Machine-learning estimates, not calculations

Compound	Functional	Remark	Work of separation per unit area [J/m2]
Pm-3m MgPd(110) on Pm-3m Fe4N(100)	surrogate r²SCAN+rVV10	-	2.8
trigonal Ge2As2Te5 (0001) deposited on trigonal SnS2 (0001)	surrogate r²SCAN+rVV10	-	0.2
P63mc MoN(10-10) on Fm-3m ThN(100)	surrogate r²SCAN+rVV10	-	2.8
Fd-3m Ge(111) on I4/mmm Sr2ZnN2(110)	surrogate r²SCAN+rVV10	-	1.5
hexagonal NbN (10-11) deposited on tetragonal SrMoO4 (001)	surrogate r²SCAN+rVV10	this method failed a lab check: work of separation	2.4
tetragonal Ca4Bi2O (001) deposited on cubic BaSe (100)	surrogate r²SCAN+rVV10	-	1
cubic YB12 (110) deposited on cubic LaMg3 (110)	surrogate r²SCAN+rVV10	-	3.9
Fm-3m NbN(100) on F-43m GaAs(110)	surrogate r²SCAN+rVV10	this method failed a lab check: work of separation	1.1